Neural-network predictions:

With ML-r2SCAN+rVV10, we obtain for ZnMgBa4Te2O12 [R-3m] a hole mass of 2.37 m_e. Calculations on the (100) surface of Ta3In2P3Pt [P1] with an ML model of the study of adsorption in HSE06 (starting from r2SCAN's structures) yield an adsorption energy of O by HSE06 of -0.46 eV. Calculations on AlAs(001) covered by Sn with ML-DFT (r2SCAN) yield an interface energy of 0.55 J/m². Calculations on a neutral vacancy on the Rh sublattice (V_Rh) in RhCa6Sr [C2/c] (Rh-rich) with ML-DFT (r2SCAN) yield a formation energy of 1.35 eV. Calculations on Mn in Ag at 600 K with ML-DFT (r2SCAN) yield a free energy of segregation to grain boundaries of -0.01 eV. With ML-r2SCAN with HSE06's shift, we obtain for CaO–BaO glass (50 mol% CaO, 50 mol% BaO) (remark: a learned potential made the glass; this method failed a lab check) a predicted Tauc gap of 3.73 eV. Calculations on antisite Al on the Dy sublattice (Al_Dy) in AlDy7O12 [P-1] (in the growth that favours it most) with ML-r2SCAN with HSE06 band edges (remark: further charges may be stable) yield a formation energy with Fermi level in mid gap of 1.69 eV. Calculations on Bi3InS6 [Cmc21] with ML-r2SCAN+rVV10 yield a mean electron effective mass of 0.55 m_e. Calculations on H in an interstitial position (H_i) in PtMn2S6 [C2/m] (in the growth that favours it most) with ML-r2SCAN+rVV10 with HSE06 band edges (remark: further charges may be stable) yield a formation energy with Fermi level in mid gap of 0.95 eV. With ML-r2SCAN with HSE06's shift, we obtain for amorphous Ge41Zn38Ni21 oxide (remark: a learned potential made the glass; this method failed a lab check) a predicted Tauc gap of 3.36 eV. With an ML model of a dielectric-dependent hybrid + spin-orbit coupling, we obtain for a β-Al0.25In0.5Ga1.25O3/β-Ga1.75In0.25O3 heterostructure, coherently strained to (010)-oriented β-Al0.75Ga1.25O3 (remark: this method failed a lab check) an electron barrier from the first layer into the second of 0.10 eV. With ML-HSE06 + spin-orbit coupling, we obtain for an In0.3125Ga0.6875As0.5625P0.4375/Ga0.875Al0.125P heterostructure, coherently strained to (110)-oriented GaAs (remark: this method failed a lab check) an electron barrier from the first layer into the second of 0.13 eV. With ML-r2SCAN+rVV10, we obtain for ML MoSSe (Se side down) supported on HfN(100) a unrelaxed work of separation of 1.19 J/m². Calculations on the MoZr4C4(100) surface [I4/m] with ML-DFT (r2SCAN) yield an adsorption energy of H by r2SCAN of -1.15 eV. Calculations on Ga2GeO5 [Pnma] with ML-hybrid DFT (HSE06) yield an electronic permittivity of 3.39. Calculations on TiAl(101) on ScN(001) (rock salt structure) with ML-r2SCAN+rVV10 (remark: this method failed a lab check) yield a work of separation of 1.60 J/m². With ML-DFT (r2SCAN), we obtain for Al2CaO4 [Pnma] a static dielectric constant of 11.1. Calculations on Ba3P2O8 [R-3] with ML-r2SCAN+rVV10 yield a bulk modulus of 78 GPa. With ML-r2SCAN+U and HSE06, we obtain for Ba2ZnCoO4 [Pmma] an electronic permittivity of 3.99. With ML-DFT (r2SCAN), we obtain for the Nd6O7Se2(11-5) surface [P2/m] (remark: 4f levels left out) an ionization energy of 4.62 eV. Calculations on the PtPd4(121) surface [I4/m] with ML-RPBE yield an adsorption energy of H by RPBE of -0.45 eV. With ML-r2SCAN+rVV10, we obtain for Mo3LiS3 [P63/m] a predicted band gap of 0.00 eV. With ML-HSE06 + spin-orbit coupling, we obtain for a Ga0.1875Al0.8125P/GaP heterostructure, coherently strained to (001)-oriented GaAs (remark: this method failed a lab check) an electron barrier from the first layer into the second of 0.24 eV. With ML-r2SCAN with HSE06's shift, we obtain for Si52As48 glass (at.%) (remark: a learned potential made the glass; this method failed a lab check) a predicted Tauc gap of 1.35 eV.